# Output of a DFT surrogate for known or invented materials (not first-principles results)

ML-r²SCAN+U shifted to the HSE06 gap run on Li5ScO4 (Pbca) finished: theoretical maximum power conversion efficiency of a 0.5 μm thick solar cell from direct absorption = 0 %
ML-r²SCAN+rVV10 shifted to the HSE06 gap run on RbLiZrSe3 (P21/m) finished: theoretical maximum power conversion efficiency of a 0.5 μm thick solar cell from direct absorption = 21 %
ML-r²SCAN+rVV10 shifted to the HSE06 gap run on Si15H16O5 (P-1) finished: theoretical maximum power conversion efficiency of a 0.5 μm thick solar cell from direct absorption = 3 %
ML-r²SCAN shifted to the HSE06 gap run on LuSc2Bi3O9 (Pmmm) finished: theoretical maximum power conversion efficiency of a 0.5 μm thick solar cell from direct absorption = 0 %
ML-r²SCAN shifted to the HSE06 gap run on LaPt2InO6 (R3) finished: theoretical maximum power conversion efficiency of a 0.5 μm thick solar cell from direct absorption = 13 %
ML-r²SCAN+U shifted to the HSE06 gap run on Cs3BiNi2O6 (P2_1) finished: theoretical maximum power conversion efficiency of a 0.5 μm thick solar cell from direct absorption = 10 %
ML-r²SCAN+rVV10 shifted to the HSE06 gap run on C12H16Rb2N12O16Zn (C2/m) finished: theoretical maximum power conversion efficiency of a 0.5 μm thick solar cell from direct absorption = 0 %
ML-r²SCAN shifted to the HSE06 gap run on orthorhombic perovskite SmScO3 finished: theoretical maximum power conversion efficiency of a 0.5 μm thick solar cell from direct absorption = 0 %
ML-r²SCAN+rVV10 shifted to the HSE06 gap run on C2H6N2S (P-1) finished: theoretical maximum power conversion efficiency of a 0.5 μm thick solar cell from direct absorption = 0 %
ML-r²SCAN+rVV10 shifted to the HSE06 gap run on PtTe2Cl6 (P-1) finished: theoretical maximum power conversion efficiency of a 0.5 μm thick solar cell from direct absorption = 6 %
ML-r²SCAN+U+rVV10 shifted to the HSE06 gap run on Cs3Cr3I2Cl9 (R-3c) finished: theoretical maximum power conversion efficiency of a 0.5 μm thick solar cell from direct absorption = 10 %
ML-r²SCAN shifted to the HSE06 gap run on Rb5Ta3Nb3O18 (P-1) finished: theoretical maximum power conversion efficiency of a 0.5 μm thick solar cell from direct absorption = 13 %